Learned estimates of DFT results for real and hypothetical materials (not first-principles results).

Compound  Symmetry  Theory  L* value
Sr3YO  P63/mmc  ML-r2SCAN+rVV10  74.5
vanadium palladium silicide (V6PdSi)  Pm-3  ML-r²SCAN  84.5
ZrSc10FeMoIr5  Pm  ML-r²SCAN  76.0
La4PtTeSe2  Imm2  ML-r2SCAN+rVV10  51.2
LaCo3Si7  R-3c  ML-r²SCAN  77.3
Ti2SbSe6  C2/m  ML-r2SCAN+rVV10  63.4
Sc5B4C6  Cmmm  ML-r²SCAN  65.7
Mg-Au-Zn compound MgAuZn2  Fm-3m  ML-r²SCAN  89.8
Cu3Sn3Sb3Te13  R3m  ML-r²SCAN  77.4
Zr4Sc6MnAlN12  C2/m  ML-r²SCAN  54.3
Li3PrSc3InAu4  P-6m2  ML-r²SCAN  77.5
Hf-Zn-Ir-Pt compound Hf2Zn3IrPt4  P2/m  ML-r²SCAN  77.8
Mg2Au7Al2  Imm2  ML-r²SCAN  88.3
Ir3Ga3P4  Im-3m  ML-r²SCAN  70.4
hafnium cobalt boride (HfCo4B4)  I41/acd  ML-r²SCAN  79.0
Sr-Ni-Ga-Al compound SrNi2Ga2Al  Cmcm  ML-r²SCAN  75.2